# Estimates from a network trained on simulations for known or invented materials

Q: What does ML-DFT (r2SCAN) give for triclinic Cs<sub>3</sub>Cd<sub>6</sub>In<sub>7</sub>Ga<sub>5</sub>Ag<sub>5</sub>S<sub>28</sub> (P-1)?
A: The optical dielectric constant calculated with r2SCAN is 5.3.

Q: What does ML-r2SCAN and r2SCAN+rVV10 give for hexagonal LaCu<sub>2</sub>SbTe<sub>4</sub> (P6<sub>3</sub>mc)?
A: The optical dielectric constant is 17.

Q: What does ML-r2SCAN and r2SCAN+rVV10 give for tetragonal As<sub>2</sub>TeS<sub>2</sub> (I-42d)?
A: The optical dielectric constant is 11.

Task: estimate the ML-r2SCAN and HSE06 result for orthorhombic BaB<sub>2</sub>O<sub>4</sub> (Pbcn).
Answer: optical dielectric constant 2.6

Q: What does ML-r2SCAN+U and HSE06 give for Ba3Mn2Pd4O14Br2 (C2/m)?
A: The optical dielectric constant is 5.1.

Task: estimate the ML-hybrid DFT (HSE06) result for radium titanium nitride (RaTiN2) (P2_1/c).
Answer: optical dielectric constant 6.3

Task: estimate the ML-DFT (r2SCAN) result for orthorhombic Sr<sub>2</sub>VS<sub>3</sub>OF (Pbca).
Answer: optical dielectric constant 4.7

Q: What does ML-DFT (r2SCAN) give for Bi3LaS6 (P21/m)?
A: The optical dielectric constant calculated with r2SCAN is 9.

Task: estimate the ML-r2SCAN and PBEsol result for Dy8PoTe3O8 (I4/mmm).
Answer: optical dielectric constant 7.5

Task: estimate the ML-r2SCAN and r2SCAN+rVV10 result for rhombohedral CsRb<sub>3</sub>Bi<sub>4</sub>Se<sub>8</sub> (R-3m).
Answer: optical dielectric constant 8

Task: estimate the ML-r2SCAN and HSE06 result for rhombohedral YAgO<sub>2</sub> (R-3m).
Answer: optical dielectric constant 4.2

Q: What does ML-DFT (r2SCAN) give for monoclinic BaY<sub>2</sub>Te<sub>2</sub>S<sub>2</sub> (P2<sub>1</sub>)?
A: The optical dielectric constant is 6.4.

Task: estimate the ML-DFT (r2SCAN) result for monoclinic Sr<sub>4</sub>Cu<sub>2</sub>O<sub>7</sub> (P2<sub>1</sub>/c).
Answer: optical dielectric constant 6.5

Q: What does ML-DFT (r2SCAN) give for monoclinic RaIn<sub>4</sub>Se<sub>7</sub> (Pc)?
A: The optical dielectric constant calculated with r2SCAN is 6.1.

Task: estimate the ML-DFT (r2SCAN) result for trigonal GdInTeO<sub>6</sub> (P321).
Answer: optical dielectric constant calculated with r2SCAN 3.8

Task: estimate the ML-hybrid DFT (HSE06) result for Al4Co2O3F24 (C2/m).
Answer: optical dielectric constant 2.3

Task: estimate the ML-hybrid DFT (HSE06) result for SrB5O7F3 (Cc).
Answer: optical dielectric constant 2.2

Q: What does ML-DFT (r2SCAN) give for monoclinic Ca<sub>5</sub>Zr<sub>3</sub>Ge<sub>7</sub>TeO<sub>28</sub> (P2/m)?
A: The optical dielectric constant is 3.9.

Q: What does ML-DFT (r2SCAN) give for C2H8I3NSn (Pna21)?
A: The optical dielectric constant is 4.0.

Task: estimate the ML-r2SCAN+rVV10 and HSE06 result for tetragonal KThReN<sub>4</sub> (P-4).
Answer: optical dielectric constant 5.2

Task: estimate the ML-hybrid DFT (HSE06) result for tetragonal AgBiCr<sub>2</sub>O<sub>8</sub> (I-4).
Answer: optical dielectric constant 6.0

Task: estimate the ML-r2SCAN+U and HSE06 result for orthorhombic ScWO<sub>4</sub> (Cmmm).
Answer: optical dielectric constant 5.1

Task: estimate the ML-r2SCANh result for tetragonal Ag<sub>2</sub>CdSiS<sub>4</sub> (I-4).
Answer: optical dielectric constant 5.4

Task: estimate the ML-hybrid DFT (HSE06) result for trigonal Eu<sub>2</sub>H<sub>3</sub>Cl (P-3m1).
Answer: optical dielectric constant 5.0

Q: What does ML-hybrid DFT (HSE06) give for La2ZnPtO6 (P21/c)?
A: The optical dielectric constant is 5.1.

Q: What does ML-DFT (r2SCAN) give for Cs2LiAlAs2 (Ibam)?
A: The optical dielectric constant calculated with r2SCAN is 6.1.

Q: What does ML-hybrid DFT (HSE06) give for monoclinic Lu<sub>3</sub>B<sub>5</sub>O<sub>12</sub> (C2/m)?
A: The optical dielectric constant is 3.3.

Task: estimate the ML-DFT (r2SCAN) result for Lu3CuO6 (P-1).
Answer: optical dielectric constant calculated with r2SCAN 5.8

Q: What does ML-DFT (r2SCAN) give for monoclinic MgGa<sub>2</sub>TeS<sub>6</sub> (C2/c)?
A: The optical dielectric constant calculated with r2SCAN is 7.5.

Q: What does ML-DFT (r2SCAN) give for rhombohedral LiIO<sub>3</sub> (R3c)?
A: The optical dielectric constant is 3.7.

Task: estimate the ML-DFT (r2SCAN) result for monoclinic CuTe<sub>2</sub>I (P2<sub>1</sub>/c).
Answer: optical dielectric constant calculated with r2SCAN 11

Q: What does ML-DFT (r2SCAN) give for TlPSeS2 (C2/c)?
A: The optical dielectric constant calculated with r2SCAN is 6.3.